ML estimates for known or invented materials:

According to ML-r²SCAN, ordered Hf0.75Ti0.25Ir3 in P4/mmm has a reflectance (450 nm) of 55.2 %. According to ML-r²SCAN, Hf2MnIr in Fm-3m has an interband ε2 (1 eV) of 23.6. At the ML-r2SCAN+rVV10 level, V6Si5 (110) with a HfGeO4 (001) overlayer shows a shortest distance across of 1.83 Å. According to ML-r2SCAN shifted to the HSE06 gap, TlTi8Nb8Sb7O48 in P1 has a direct absorption at 589 nm of 0.0 per μm.